Surrogate-model predictions

monoclinic hafnium(IV) oxide [P2₁/c], O(Hf)–Se(O) center | surrogate DFT-HSE06 (remark: shallow levels aren't counted) | transition level above valence band (-2/-3) 4.47 eV
zinc-blende gallium monoarsenide, Hf(Ga)–Mnᵢ center | surrogate DFT-HSE06 | binding energy (positive if they attract) (Fermi level at the conduction band's bottom) 0.29 eV
2H-WSe2 [P63/mmc], Ca on W's site next to Mg on W's site | estimated DFT-HSE06 (remark: shallow levels aren't counted) | transition level above valence band (-2/-3) 1.22 eV
bixbyite In2O3 [Ia-3], Be on In's site next to Ti on In's site | ML-estimated DFT-HSE06 | binding energy (positive if they attract) (Be_In(+1) + Ti_In(+1) → Be_In–Ti_In(+2)) -0.02 eV
diamond cubic Si [Fd-3m], interstitial Cl next to interstitial Ni | ML-predicted DFT-HSE06 (remark: shallow levels aren't counted) | transition level above valence band (+1/0) 1.02 eV
magnesium monoxide [Fm-3m], As(Mg)–N(O) center | ML-predicted DFT-HSE06 | binding energy (positive if they attract) (between neutral defects) 4.26 eV
3C-SiC [F-43m], P on Si's site next to interstitial Co | ML-estimated DFT-HSE06 | binding energy (positive if they attract) (P_Si(+1) + Co_i(+1) + e⁻ → P_Si–Co_i(+1)) -0.45 eV
2H-tungsten(IV) sulfide [P6₃/mmc], F(S)–La(W) center | ML-predicted DFT-HSE06 | binding energy (positive if they attract) (between neutral defects) 2.29 eV
θ-aluminum(III) oxide [C2/m], Sr(Al)–Nᵢ center | surrogate DFT-HSE06 | binding energy (positive if they attract) (between neutral defects) 2.26 eV
monoclinic ZrO2 [P21/c], Be on Zr's site next to interstitial Cu | ML-estimated DFT-HSE06 | binding energy (positive if they attract) (Be_Zr(-2) + Cu_i(+1) → Be_Zr–Cu_i(-1)) 1.62 eV
zircon-type hafnium(IV) silicate, Beᵢ–Clᵢ center | estimated DFT-HSE06 | binding energy (positive if they attract) (Be_i(+2) + Cl_i(0) → Be_i–Cl_i(+2)) 0.51 eV
β-gallium sesquioxide [C2/m], Sr(Ga)–Zr(Ga) center | ML-predicted DFT-HSE06 | binding energy (positive if they attract) (Sr_Ga(-1) + Zr_Ga(+1) → Sr_Ga–Zr_Ga(0)) 0.5 eV